ML estimates for possibly hypothetical materials (not calculations)

Calculations on MgBr2·9H2O in C2/c with ML-r²SCAN with spin–orbit coupling yield a valence spin splitting of 0.00 meV. Calculations on CdY2Se4 in P1 with ML-r²SCAN with spin–orbit coupling yield a valence spin splitting of 0.00 meV. Calculations on ordered Cs0.5Rb0.5Cl3 in P2/m with ML-r²SCAN with spin–orbit coupling yield a valence spin splitting of 0.00 meV. With ML-r²SCAN with spin–orbit coupling, we obtain for AgO3N2H6S in I-4m2 a valence spin splitting of 0.03 meV.